Machine-learning estimates, not calculations

estimated r2SCAN+rVV10 run on Fm-3m NbC(100) on Fm-3m CaSe(100) (remark: this method failed a lab check: work of separation) finished: interface separation energy = 0.56 J m⁻²
estimated r2SCAN+rVV10 run on KPrO₂(101̄4) covered by CaTiO₃(010) finished: interface separation energy = 2.12 J m⁻²
estimated r2SCAN+rVV10 run on TbHg(111) covered by Pd(100) finished: interface separation energy = 3.94 J m⁻²
estimated r2SCAN+rVV10 run on I-42m Ag2ZnSnS4(001) on Pnma Cs2S(001) finished: interface separation energy = 0.72 J m⁻²
estimated r2SCAN+rVV10 run on Pm-3m SrTl(110) on I-42d ZnSnP2(101) (remark: this method failed a lab check: work of separation) finished: interface separation energy = 1.36 J m⁻²
estimated r2SCAN+rVV10 run on Mo(110) deposited on ruthenium diboride-structured OsB₂(210) (remark: this method has passed no lab check, and failed one on pairs that react) finished: work of interfacial separation per unit area = 4.55 J m⁻²
estimated r2SCAN+rVV10 run on P63/mmc Ti2AlC(0001) on Pnnm CuSe2(010) finished: interface separation energy = 3.97 J m⁻²
estimated r2SCAN+rVV10 run on I4/m Ti5Se4(110) on I-42d AgInS2(110) (remark: this method failed a lab check: work of separation) finished: interface separation energy = 0.98 J m⁻²
estimated r2SCAN+rVV10 run on PrHg(110) covered by Hf₂Ge(101) finished: interface separation energy = 2.12 J m⁻²
estimated r2SCAN+rVV10 run on P6/mmm YB2(10-11) on P-3m1 MgAl2C2(0001) (remark: this method failed a lab check: work of separation) finished: interface separation energy = 1.85 J m⁻²
estimated r2SCAN+rVV10 run on Al(100) covered by Os(0001) finished: interface separation energy = 4.54 J m⁻²
estimated r2SCAN+rVV10 run on Cmc21 Bi2SiO5(100) on P4/nmm CaHBr(001) finished: interface separation energy = 0.34 J m⁻²